crystal & space group & functional & ρ_0λ along the best axis [×10⁻¹⁶ Ω m²] \\
\hline
Ba4SrPt5Sn & #187 & ML-r2SCAN & 24 \\
CaPdBi & Pnma & ML-r²SCAN+rVV10 & 16 \\
Y2SnHgRh & #15 & ML-r2SCAN & 19 \\
YZn7Sn2P2 & #139 & ML-r2SCAN & 15 \\
Ba2Au4Ag3Sn & #115 & ML-r2SCAN & 18 \\
Mg3Rh5Si2 & #127 & ML-r2SCAN & 13 \\
LaNiMnGa2 & Imm2 & ML-r2SCAN & 17 \\
Mg6FeRh5 & Cmmm & ML-r2SCAN & 13 \\
Ca3Co2RhGa3 & #189 & ML-r2SCAN & 20 \\
Ti5Nb35Co28As4Ir8 & #186 & ML-r2SCAN & 26 \\
Y2Pt5Al3 & #72 & ML-r2SCAN & 18 \\
Sr2ZnGa & #160 & ML-r²SCAN+rVV10 & 21 \\
Cu2WSi & #123 & ML-r2SCAN & 11 \\
HfAuSr2 & #123 & ML-r2SCAN & 17 \\
Co5AlTe2 & I4/mmm & ML-r2SCAN & 14 \\
Hf2FeCo7CuGe2 & #191 & ML-r2SCAN & 17 \\
CoGa5 & #140 & ML-r2SCAN & 20 \\
MgZrIn2 & #123 & ML-r2SCAN & 17 \\
SiCoAl & #12 & ML-r2SCAN & 14 \\
Ce5Sb & Cmmm & ML-r2SCAN & 14 \\
Ca3LaIn4 & #123 & ML-r2SCAN & 16 \\
Nb2AuAl & #51 & ML-r2SCAN & 9 \\
NbPdS3 & #6 & ML-r²SCAN+rVV10 & 17 \\
ScGa6RuPt21 & #147 & ML-r2SCAN & 17 \\